Estimated by a model fitted to DFT

When Nb on Si's site next to interstitial H in alpha-quartz SiO2 is calculated with surrogate HSE06 (remark: shallow levels aren't counted), the thermodynamic -1/-2 level above the valence band is 7.42 eV.